Formula  Space group  Case  Theory  Percent 4-phonon contribution to τ⁻¹ of heat-carrying phonons
C2H4CdIN5  P21/c  300 K  ML-DFT-r2SCAN  24
Ni2GeBr4F4  P3  300 K  ML-r2SCAN+U  13
Ba2BiBS5  Cmc21  at 300 K  ML-r2SCAN+rVV10  12
Ca3AlRhO6  R-3c  300 K  ML-r2SCAN+U  9
Y3BeRu3F20  C2/c  300 K  ML-DFT-r2SCAN  16
Ca4Be2SnPb3O14  P21  300 K  ML-DFT-r2SCAN  13
Cu2ScAlO4  P21/m  300 K  ML-DFT-r2SCAN  12
GeSe  Pnma  at 300 K  ML-r2SCAN+rVV10  11
NaCo2F6  P312  300 K  ML-r2SCAN+U  10
LuI2Br  C2/m  300 K  ML-r2SCAN+rVV10  15
Sr3Ga2N4  Pnna  300 K  ML-r2SCAN+rVV10  8
CoScS3  Cc  at 300 K  ML-DFT-r2SCAN  5.2
BaSiSe2S  Pnma  300 K  ML-DFT-r2SCAN  10
Cs8Cd2Pb3Br6Cl12  R-3c  at 300 K  ML-r2SCAN+rVV10  16
LaCd3As3  P-4m2  300 K  ML-r2SCAN+rVV10  13
CuPdSO6  C2/c  300 K  ML-DFT-r2SCAN  8
LiSeO3  P-1  300 K  ML-r2SCAN+rVV10  23
La2Pt2O5  P42/m  300 K  ML-DFT-r2SCAN  3.7
FrMn4Cl9  I41/a  300 K  ML-r2SCAN+U+rVV10  11
ordered Ca2CrI0.5Cl0.5O4  P-1  300 K  ML-r2SCAN+U  13
MnGaSbSe4  I-4  300 K  ML-r2SCAN+rVV10  10
Ba3Zn9PbO14  Im-3m  at 300 K  ML-DFT-r2SCAN  10
MgGa2GeN4  I-42m  300 K  ML-DFT-r2SCAN  2.3
CaAs2O4  P21/c  at 300 K  ML-DFT-r2SCAN  10
BaPtO3  P63cm  300 K  ML-DFT-r2SCAN  11
Y(SeO3)F  P21/c  300 K  ML-DFT-r2SCAN  7
Sc5AgTe6S2  P31m  at 300 K  ML-r2SCAN+rVV10  12
SrVGe2PbO9  P-1  300 K  ML-r2SCAN+U  11
PtTiO4  I41md  at 300 K  ML-DFT-r2SCAN  5.7
Tl2TeSe4  I4/m  at 300 K  ML-r2SCAN+rVV10  17
RhB2O5  C2/c  300 K  ML-r2SCAN+U  7
RbCl  Fm-3m  300 K  ML-r2SCAN+rVV10  32